# ML estimates for possibly hypothetical materials (not simulated directly)

Q: What does ML-r2SCAN give for La5Zn4Cu9Sb6Rh6 (Imm2)?
A: The shear modulus is 41.4 GPa.

Q: What does ML-r2SCAN+rVV10 give for rhombohedral Cs2B12Br12 (R-3)?
A: The shear modulus is 4.40 GPa.